Estimated by a model fitted to DFT

[ML-predicted HSE06] monoclinic HfO2 (P21/c), V_O-Li_i complex (remark: shallow levels aren't counted): E_C − ε(0/-1) = 0.53 eV